Machine-learning estimates, not calculations

Compound & Symmetry & Case & Functional & Migration barrier [eV] \\
\hline
SiC & F-43m & C-vacancy-assisted migration of C-site S, 3C, charge state +2 & estimated DFT (r2SCAN) & 5.24 \\
Si & Fd-3m & Cr interstitial migration, diamond-cubic, charge state +2 & ML-hybrid DFT (HSE06) & 0.91 \\
GeO2 & P42/mnm & O-vacancy-assisted migration of O-site N, rutile, charge state -1 & surrogate hybrid DFT (HSE06) & 3.83 \\
TiO2 & P42/mnm & W interstitial migration, rutile, charge state +2 & surrogate DFT (r2SCAN) & 1.6 \\
CdTe & F-43m & Sr interstitial migration, zinc-blende, charge state +2 & ML-estimated DFT (r2SCAN) & 1.05 \\
LaAlO3 & R-3c & Ge migration by the interstitial mechanism, rhombohedral, charge +4 & ML-hybrid DFT (HSE06) & 1.91 \\
Cu2O & Pn-3m & B interstitial migration, cuprite, charge state +3 & estimated hybrid DFT (HSE06) & 0.96 \\
MgO & Fm-3m & Sr interstitial migration, rock-salt, charge state +2 & ML-estimated hybrid DFT (HSE06) & 1.93 \\
GaN & P63mc & Re interstitial migration, wurtzite, charge state +2 & estimated DFT (r2SCAN) & 1.39 \\
ZnSe & F-43m & Ni interstitial migration, zinc-blende, charge state +2 & ML-predicted hybrid DFT (HSE06) & 0.59 \\
Ge & Fd-3m & Mn interstitial migration, diamond-cubic, charge state 0 & surrogate hybrid DFT (HSE06) & 0.32 \\
Sc2O3 & Ia-3 & Pd migration by the interstitial mechanism, bixbyite, charge 0 & estimated hybrid DFT (HSE06) & 0.81 \\